Surrogate-model predictions

Calculations on Cl on O's site next to In on Zn's site in wurtzite ZnO with ML-HSE06 yield a neutral-state association energy of -0.79 eV.

With ML-predicted HSE06, we obtain for the 1NN complex of the Cl_i defect with F at a site normally held by O in θ-Al2O3 (remark: shallow levels aren't counted) a ε(+2/+1) referenced to the valence band edge of 1.72 eV.

With ML-predicted r2SCAN, we obtain for vacancy-mediated F_Ni (V_Ni partner) in fluorite-type NiSi2 a migration barrier of 2.65 eV.

With surrogate r2SCAN, we obtain for Bi(i) in the +5 charge state in HfSiO4 (zircon-type) a rate-limiting migration barrier of 1.79 eV.

With ML-predicted HSE06, we obtain for magnesium on the hafnium site next to a chromium atom at an interstitial site in monoclinic HfO2 (space group P21/c) (remark: shallow levels aren't counted) a +1/0 charge-state transition energy above the VBM of 2.79 eV.

Calculations on P migration by the vacancy mechanism in Ru (space group P63/mmc) (hcp, on Ru's site, paired with a vacancy of Ru) with ML-predicted r2SCAN yield a kinetic barrier to long-range diffusion of 1.79 eV.

Calculations on a Hf_Si substitution next to Sn in place of one Si atom in β-Si3N4 with ML-HSE06 (remark: shallow levels aren't counted) yield a ε(0/-2) − E_V of 3.99 eV.

With ML-predicted HSE06, we obtain for Na replacing an Al atom next to Si replacing an Al atom in rhombohedral LaAlO3 (remark: shallow levels aren't counted) a thermodynamic +2/+1 level above the valence band of 0.29 eV.

With ML-predicted HSE06, we obtain for a complex of the F_i defect and substitutional S on the O site at nearest-neighbour separation in tetragonal SrTiO3 (space group I4/mcm) a pair binding energy at total charge +1 of 0.73 eV.

Calculations on a germanium atom occupying an aluminum site paired with lanthanum replacing an aluminum atom in 2H-AlN with ML-predicted HSE06 yield an energy gain upon Ge_Al(-1) + La_Al(0) → Ge_Al–La_Al(-1) of 0.45 eV.

With surrogate HSE06, we obtain for C migration by the interstitial mechanism in MgO (space group Fm-3m) (rock-salt, charge -2) a kinetic barrier to long-range diffusion of 2.35 eV.

Calculations on S on Te's site next to a vacancy of Zn in ZnTe (space group F-43m) with ML-HSE06 yield a fixed-charge binding energy (q = -2) of 0.2 eV.

With surrogate HSE06, we obtain for Zr on C's site next to interstitial F in 4H-SiC (space group P63mc) a binding energy (positive if they attract) (Fermi level at mid-gap) of 1.31 eV.

Calculations on H interstitial in the -1 charge state in GeO2 (α-quartz) with ML-r2SCAN yield a long-range migration barrier of 0.77 eV.

Calculations on interstitial silicon beside a chromium atom at an interstitial site in c-Si with surrogate HSE06 (remark: shallow levels aren't counted) yield a ε(+2/+1) − E_V of 0.07 eV.

Calculations on the Cu_Ga-Sc_Ga pair in 3C-GaP with estimated HSE06 (remark: shallow levels aren't counted) yield a transition level above valence band (0/-1) of 0.25 eV.

Calculations on the +1 state of diffusing Ru interstitials in zinc-blende ZnSe with estimated r2SCAN yield a hopping barrier for long-range diffusion of 0.61 eV.

With surrogate HSE06, we obtain for Pd interstitial in the +2 charge state in BAs (zinc-blende) a migration enthalpy of 1.84 eV.

With surrogate HSE06, we obtain for the In_P-S_P complex in zinc-blende InP an energy lowering upon pairing, In_P(+1) + S_P(+1) → In_P–S_P(+2) of -0.18 eV.

Calculations on Y on the Ga sublattice adjacent to a vacant N site in wurtzite GaN with estimated HSE06 yield an energy lowering upon pairing, Y_Ga(0) + v_N(-1) → Y_Ga–v_N(-1) of 0.94 eV.

With ML-predicted HSE06, we obtain for the nearest-neighbour configuration of Re occupying one Ga site and a vacancy on the Ga sublattice in InGaZnO4 (space group P2/m) (an ordered alloy) a binding energy (positive if they attract) (Fermi level at the conduction band's bottom) of 1.95 eV.

Calculations on substitutional carbon on the boron sublattice next to a cobalt atom at an interstitial site in hexagonal BN with surrogate HSE06 yield a binding energy evaluated at the valence band's top of -1.99 eV.

Calculations on C on the Te site next to Na replacing a Cd atom in sphalerite-type CdTe with estimated HSE06 (remark: shallow levels aren't counted) yield a E_C − ε(+1/-1) of 1.2 eV.

Calculations on the Bi_Nb–V_Nb complex in Nb (bcc) with estimated r2SCAN yield a migration enthalpy of 1.17 eV.